# Surrogate-model predictions (not calculations)

Q: What does an ML model of the study of a defect (r2SCAN, against HSE06's band edges, with one trapped carrier's self-interaction removed) give for a N_i center in Mg2Sn3O8 (space group P6_3mc) (remark: further charges may be stable)?
A: The energy of formation of the defect with the Fermi energy at the gap centre, in the growth limit that favours it is 4.6 eV.

Task: estimate the ML model of the study of a defect (r2SCAN, against HSE06's band edges) result for a S_i center in ordered In0.5Ga1.5O3 (space group P-1) (remark: further charges may be stable).
Answer: energy of formation of the defect with the Fermi energy at the gap centre, in the growth limit that favours it 3.0 eV

Q: What does ML-r2SCAN with HSE06 band edges give for a Hf_Nb center in foordite (SnNb2O6) (in the growth that favours it most) (remark: further charges may be stable)?
A: The formation energy for EF in the middle of the band gap is 0.0 eV.

Q: What does ML-r2SCAN with HSE06 band edges give for P on As's site in Ti2RhIrAs2 (space group Pm) (in the growth that favours it most) (remark: further charges may be stable)?
A: The formation energy for EF in the middle of the band gap is 0.3 eV.

Task: estimate the ML model of the study of a defect (r2SCAN+rVV10, against HSE06's band edges) result for a Ni_Al center in ordered AlSb0.5As0.5 (space group I-42d) (remark: further charges may be stable).
Answer: energy of formation of the defect with the Fermi energy at the gap centre, in the growth limit that favours it 2.2 eV

Task: estimate the ML model of the study of a defect (r2SCAN, against HSE06's band edges) result for a H_i center in LaBiO3 (space group R3c) (remark: further charges may be stable).
Answer: energy of formation of the defect with the Fermi energy at the gap centre, in the growth limit that favours it 0.6 eV

Q: What does an ML model of the study of a defect (r2SCAN+rVV10, against HSE06's band edges) give for a H_i center in NaSr4Si3GeAs7 (space group Cm) (remark: further charges may be stable)?
A: The energy of formation of the defect with the Fermi energy at the gap centre, in the growth limit that favours it is 1.2 eV.

Q: What does ML-r2SCAN+rVV10 with HSE06 band edges give for a v_Se center in CdZnSeS (space group Pca2_1) (in the growth that favours it most) (remark: further charges may be stable)?
A: The formation energy for EF in the middle of the band gap is 1.5 eV.

Q: What does ML-r2SCAN+rVV10 with HSE06 band edges give for a v_K center in KInS2 (space group R-3m) (in the growth that favours it most) (remark: further charges may be stable)?
A: The formation energy for EF in the middle of the band gap is 0.3 eV.

Q: What does ML-r2SCAN with HSE06 band edges give for an O_F center in ZnMoO3F2 (space group Cc) (in the growth that favours it most) (remark: further charges may be stable)?
A: The formation energy for EF in the middle of the band gap is 1.5 eV.

Task: estimate the ML-r2SCAN with HSE06 band edges result for a H_i center in MoMn2P12 (space group C2/c) (in the growth that favours it most) (remark: further charges may be stable).
Answer: formation energy for EF in the middle of the band gap 1.3 eV

Q: What does ML-r2SCAN with HSE06 band edges give for an antimony-on-lutetium antisite in LuMg2SbO6 (space group R-3, rhombohedral) (in the growth regime where the defect forms most readily) (remark: further charges may be stable)?
A: The formation energy for EF in the middle of the band gap is 0.4 eV.

Task: estimate the ML-r2SCAN with HSE06 band edges result for a Li_i center in LiBiS2 (space group R-3m) (in the growth that favours it most) (remark: further charges may be stable).
Answer: formation energy for EF in the middle of the band gap 0.5 eV

Q: What does an ML model of the study of a defect (r2SCAN+rVV10, against HSE06's band edges, with one trapped carrier's self-interaction removed) give for a Co_i center in Cs2Pd3Te4 (space group Fmmm) (remark: further charges may be stable)?
A: The energy of formation of the defect with the Fermi energy at the gap centre, in the growth limit that favours it is 1.7 eV.

Task: estimate the ML-r2SCAN+rVV10 with HSE06 band edges result for a S_i center in ordered Mg0.5Zn0.5S (space group Pmc2_1) (in the growth that favours it most) (remark: further charges may be stable).
Answer: formation energy for EF in the middle of the band gap 1.4 eV

Q: What does ML-r2SCAN with HSE06 band edges give for Al on Ag's site in AgInS2 (space group I-42d) (in the growth that favours it most) (remark: further charges may be stable)?
A: The formation energy for EF in the middle of the band gap is 0.5 eV.

Q: What does ML-r2SCAN+rVV10 with HSE06 band edges give for Cu on Bi's site in LaBi3Se6 (space group P21/m) (in the growth that favours it most) (remark: further charges may be stable)?
A: The formation energy for EF in the middle of the band gap is 0.8 eV.

Q: What does ML-r2SCAN with HSE06 band edges give for a v_Al center in Al5P3Te3 (space group Cc) (in the growth that favours it most) (remark: further charges may be stable)?
A: The formation energy for EF in the middle of the band gap is 2.0 eV.

Task: estimate the ML-r2SCAN with HSE06 band edges result for a Mo_Nb center in InNb3O8 (space group P2_1/m) (in the growth that favours it most) (remark: further charges may be stable).
Answer: formation energy for EF in the middle of the band gap -0.4 eV

Task: estimate the ML model of the study of a defect (r2SCAN, against HSE06's band edges) result for a Ne_i center in SiBCP (space group P3m1) (remark: further charges may be stable).
Answer: energy of formation of the defect with the Fermi energy at the gap centre, in the growth limit that favours it 5.7 eV

Task: estimate the ML-r2SCAN with HSE06 band edges result for a Ge_P center in FeP4 (space group P2_1/c) (in the growth that favours it most) (remark: further charges may be stable).
Answer: formation energy for EF in the middle of the band gap 0.8 eV

Q: What does an ML model of the study of a defect (r2SCAN, against HSE06's band edges) give for a Fe_Bi center in RbMg4Bi3 (space group P4/mmm) (remark: further charges may be stable)?
A: The energy of formation of the defect with the Fermi energy at the gap centre, in the growth limit that favours it is 1.9 eV.

Q: What does an ML model of the study of a defect (r2SCAN, against HSE06's band edges) give for a W_Al center in BeAl2O4 (space group Imma) (remark: further charges may be stable)?
A: The energy of formation of the defect with the Fermi energy at the gap centre, in the growth limit that favours it is 2.5 eV.

Task: estimate the ML-r2SCAN+rVV10 with HSE06 band edges result for a La_Hg center in ordered Hg0.5Cd0.5S (space group Pmn2_1) (in the growth that favours it most) (remark: further charges may be stable).
Answer: formation energy for EF in the middle of the band gap 0.7 eV

Q: What does an ML model of the study of a defect (r2SCAN+rVV10, against HSE06's band edges) give for interstitial H in Cu2HgSiTe3Se (space group Cm) (remark: further charges may be stable)?
A: The energy of formation of the defect with the Fermi energy at the gap centre, in the growth limit that favours it is 1.7 eV.

Task: estimate the ML-r2SCAN with HSE06 band edges result for a P_S center in InS (space group Pnnm) (in the growth that favours it most) (remark: further charges may be stable).
Answer: formation energy for EF in the middle of the band gap 1.1 eV

Task: estimate the ML-r2SCAN with HSE06 band edges result for F on O's site in HoOF (space group R-3m) (in the growth that favours it most) (remark: further charges may be stable).
Answer: formation energy for EF in the middle of the band gap -1.5 eV

Task: estimate the ML model of the study of a defect (r2SCAN+rVV10, against HSE06's band edges) result for Al on Sn's site in MgZnSn2As4 (space group I-4) (remark: further charges may be stable).
Answer: energy of formation of the defect with the Fermi energy at the gap centre, in the growth limit that favours it 0.4 eV

Task: estimate the ML model of the study of a defect (r2SCAN, against HSE06's band edges) result for a Ge_Se center in Ga2Se3 (space group Cc) (remark: further charges may be stable).
Answer: energy of formation of the defect with the Fermi energy at the gap centre, in the growth limit that favours it 1.6 eV

Task: estimate the ML-r2SCAN with HSE06 band edges result for a Mg_Ra center in RaB4S7 (space group I4mm) (in the growth that favours it most) (remark: further charges may be stable).
Answer: formation energy for EF in the middle of the band gap 1.3 eV

Task: estimate the ML-r2SCAN with HSE06 band edges result for O vacancy in La8Bi7IO32 (space group Cmc21) (in the growth that favours it most) (remark: further charges may be stable).
Answer: formation energy for EF in the middle of the band gap 0.3 eV

Q: What does an ML model of the study of a defect (r2SCAN, against HSE06's band edges) give for interstitial H in CaF2 (space group Pnma) (remark: further charges may be stable)?
A: The energy of formation of the defect with the Fermi energy at the gap centre, in the growth limit that favours it is 2.1 eV.